At the ML-r2SCAN+rVV10 level, the P2/c ScNbO4(110)/P213 PtAl(110) interface (remark: this method failed a lab check) shows a work per unit area to separate the interface into two free surfaces of 1.55 J/m².

At the ML-r2SCAN+rVV10 level, P63/mmc Ti(0001) on R-3m RbLaSe2(10-14), fit 2 (remark: this method failed a lab check) shows a work per unit area to separate the interface into two free surfaces of 1.32 J/m².

According to ML-r2SCAN+rVV10, the Fm-3m Ca(110)/Pm-3m SrMnO3(100) interface (remark: this method failed a lab check) has a work per unit area to separate the interface into two free surfaces of 5.02 J/m².

At the ML-r2SCAN+rVV10 level, the Fm-3m NaBr(100)/P63mc AlN(11-20) interface, fit 4 (remark: this method failed a lab check) shows a work per unit area to separate the interface into two free surfaces of 0.63 J/m².

At the ML-r2SCAN+rVV10 level, the R-3 In6WO12(0001)/P3121 BaZnO2(10-10) interface (remark: this method failed a lab check) shows a work per unit area to separate the interface into two free surfaces of 1.58 J/m².

At the ML-r2SCAN+rVV10 level, the Pmmn Cu3Al(021)/P42/mnm MgF2(100) interface (remark: this method failed a lab check) shows a work per unit area to separate the interface into two free surfaces of 0.43 J/m².

According to ML-r2SCAN+rVV10, the I-42d ZnSnP2(110)/Pa-3 RuSe2(100) interface (remark: this method failed a lab check) has a work per unit area to separate the interface into two free surfaces of 1.25 J/m².

At the ML-r2SCAN+rVV10 level, the Fm-3m Na2Se(111)/Fd-3m C(110) interface, fit 2 (remark: this method failed a lab check) shows a work per unit area to separate the interface into two free surfaces of 0.38 J/m².

According to ML-r2SCAN+rVV10, the Fm-3m Au(100)/Pnnm RuSb2(010) interface (remark: this method failed a lab check) has a work per unit area to separate the interface into two free surfaces of 1.72 J/m².

At the ML-r2SCAN+rVV10 level, the R-3m Sb2Te2Se(0001)/I4/mmm Ba2SnO4(001) interface (remark: this method failed a lab check) shows a work per unit area to separate the interface into two free surfaces of 0.30 J/m².

At the ML-r2SCAN+rVV10 level, the P6/mmm ZrB2(11-20)/I4/m Nb5Se4(110) interface (remark: this method failed a lab check) shows a work per unit area to separate the interface into two free surfaces of 2.09 J/m².

According to ML-r2SCAN+rVV10, the P42/mmc PtS(101)/P213 RhSi(100) interface (remark: this method failed a lab check) has a work per unit area to separate the interface into two free surfaces of 1.84 J/m².